Machine-learning estimates, not calculations

Task: estimate the ML-predicted r²SCAN+rVV10 result for Mo3Ge(100) (Pm-3n) with a Hf3Si2(100) (P4/mbm) overlayer.
Answer: interfacial work of separation 4.26 J/m²

Task: estimate the ML-predicted r²SCAN+rVV10 result for Nb3Te4(10-10) (P63/m) with a Pt(111) (Fm-3m) overlayer.
Answer: interfacial work of separation 2.16 J/m²

Q: What does ML-predicted r²SCAN+rVV10 give for Cmcm TiSi2(021) on Pm-3m TiIr3(110)?
A: The interfacial work of separation is 5.4 J/m².

Task: estimate the ML-predicted r²SCAN+rVV10 result for HfN(100) (Fm-3m) with a TaAs(001) (I41md) overlayer.
Answer: interfacial work of separation 2.03 J/m²

Q: What does ML-predicted r²SCAN+rVV10 give for AlN(10-10) (P63mc) with a Cs(110) (Im-3m) overlayer (remark: this method failed a lab check: work of separation)?
A: The interfacial work of separation is 0.75 J/m².

Task: estimate the ML-predicted r²SCAN+rVV10 result for LuIr2(111) (Fd-3m) with a TmMg(100) (Pm-3m) overlayer.
Answer: interfacial work of separation 4.12 J/m²

Q: What does ML-predicted r²SCAN+rVV10 give for Cu3Au(111) on La-ended La2SiO5(010) (X1 oxyorthosilicate structure) (remark: this method failed a lab check: a work of adhesion's change between two substrates)?
A: The interfacial work of separation is 0.9 J/m².

Q: What does ML-predicted r²SCAN+rVV10 give for YbSi2(11-21) (P6/mmm) with a RhSi(110) (P213) overlayer?
A: The interfacial work of separation is 2.43 J/m².

Task: estimate the ML-predicted r²SCAN+rVV10 result for Pm-3m PrHg(100) on I4/mmm Ba2SnO4(001) (remark: this method failed a lab check: work of separation).
Answer: interfacial work of separation 1.24 J/m²

Task: estimate the ML-predicted r²SCAN+rVV10 result for a Mo(110) coating on PdSi(011) (remark: this method has passed no lab check, and failed one on pairs that react).
Answer: interfacial work of separation 3.78 J/m²

Task: estimate the ML-predicted r²SCAN+rVV10 result for P6/mmm MgB2(10-11) on Pnma TcP3(100) (remark: this method failed a lab check: work of separation).
Answer: interfacial work of separation 2.06 J/m²

Task: estimate the ML-predicted r²SCAN+rVV10 result for Lu2Ti2O7(100) (Fd-3m) with a TmAu(100) (Pm-3m) overlayer (remark: this method failed a lab check: work of separation).
Answer: interfacial work of separation 2.08 J/m²

Task: estimate the ML-predicted r²SCAN+rVV10 result for Fm-3m TaC(100) on Cmcm SrSn(001).
Answer: interfacial work of separation 1.07 J/m²

Q: What does ML-predicted r²SCAN+rVV10 give for YMg(100) (Pm-3m) with a CuMnAs(001) (P4/nmm) overlayer?
A: The interfacial work of separation is 2.94 J/m².

Q: What does ML-predicted r²SCAN+rVV10 give for P4/mmm BaNb4O6(001) on I-4 Cu2ZnGeTe4(001) (remark: this method failed a lab check: work of separation)?
A: The interfacial work of separation is 1.29 J/m².

Q: What does ML-predicted r²SCAN+rVV10 give for BeO(10-10) (P63mc) with a Sr(10-10) (P63/mmc) overlayer (remark: this method failed a lab check: work of separation)?
A: The interfacial work of separation is 0.71 J/m².

Task: estimate the ML-predicted r²SCAN+rVV10 result for Fm-3m Na2Se(111) on Fm-3m Xe(110).
Answer: interfacial work of separation 0.12 J/m²

Q: What does ML-predicted r²SCAN+rVV10 give for TaSi2(0001) (P6422) with a MoO2(10-1) (P21/c) overlayer?
A: The interfacial work of separation is 2.3 J/m².

Task: estimate the ML-predicted r²SCAN+rVV10 result for CaF2(111) (Fm-3m) with a Ca3GeO(110) (Imma) overlayer.
Answer: interfacial work of separation 0.9 J/m²

Q: What does ML-predicted r²SCAN+rVV10 give for ScNiSb(100) (F-43m) with an YInO3(10-10) (P63cm) overlayer?
A: The interfacial work of separation is 1.86 J/m².

Q: What does ML-predicted r²SCAN+rVV10 give for Sr3V2O8(0001) (R-3m) with a Nb2O5(100) (C2/c) overlayer?
A: The interfacial work of separation is 0.95 J/m².

Q: What does ML-predicted r²SCAN+rVV10 give for Mg2NF(100) (I41/amd) with a TiAl(110) (P4/mmm) overlayer (remark: this method failed a lab check: work of separation)?
A: The interfacial work of separation is 1.54 J/m².

Task: estimate the ML-predicted r²SCAN+rVV10 result for CoSi2(110) (Fm-3m) with a Be(0001) (P63/mmc) overlayer.
Answer: interfacial work of separation 3.19 J/m²

Q: What does ML-predicted r²SCAN+rVV10 give for Pd2B(101) (Pnnm) with a MoN(11-20) (P63mc) overlayer?
A: The interfacial work of separation is 3.5 J/m².

Q: What does ML-predicted r²SCAN+rVV10 give for Y2C(10-14) (R-3m) with a Co2B(211) (I4/mcm) overlayer?
A: The interfacial work of separation is 3.47 J/m².

Task: estimate the ML-predicted r²SCAN+rVV10 result for Pb(100) (Fm-3m) with a NbP(001) (I41md) overlayer.
Answer: interfacial work of separation 2.32 J/m²

Q: What does ML-predicted r²SCAN+rVV10 give for MoO2(100) (P21/c) with a TiTe2(0001) (P-3m1) overlayer?
A: The interfacial work of separation is 0.48 J/m².

Task: estimate the ML-predicted r²SCAN+rVV10 result for LaMg3(111) (Fm-3m) with a Ti2AlN(0001) (P63/mmc) overlayer.
Answer: interfacial work of separation 2.79 J/m²

Task: estimate the ML-predicted r²SCAN+rVV10 result for CsH(100) (Fm-3m) with a Ba2PbO4(001) (I4/mmm) overlayer.
Answer: interfacial work of separation 0.77 J/m²

Task: estimate the ML-predicted r²SCAN+rVV10 result for YSi(001) (Cmcm) with an YGe(001) (Cmcm) overlayer.
Answer: interfacial work of separation 2.68 J/m²

Task: estimate the ML-predicted r²SCAN+rVV10 result for Nb5Ge3(101) (I4/mcm) with a Ti5Te4(100) (I4/m) overlayer.
Answer: interfacial work of separation 1.65 J/m²

Task: estimate the ML-predicted r²SCAN+rVV10 result for Pb(001) on TiB(101) (FeB structure) (remark: this method has passed no lab check, and failed one on pairs that react).
Answer: interfacial work of separation 1.82 J/m²